# Learned estimates of DFT results for known or invented materials

Formula, Symmetry, Method, Enthalpy of formation [eV per atom]
Zr2SiGe3S3O9, "R3, rhombohedral", ML-r2SCAN, -2.22